Approximate values from a learned model for real and hypothetical materials (not calculations).

| Compound | Theory | Remark | Result |
|---|---|---|---|
| Pt3Ru/a-ZrO2 interface | ML-r²SCAN | a learned potential made the glass | unrelaxed work of separation 1.7 J/m² |
| YPd3/InGaP2(001) | ML-r²SCAN | - | interface energy 0.0 J/m² |